Approximate values from a learned model for materials that may not exist (not calculations):

ML-r2SCAN+rVV10 run on tetragonal Y₂NiAu₃Al₄(112) surface [P-4m2, tetragonal] finished: work function = 4.17 eV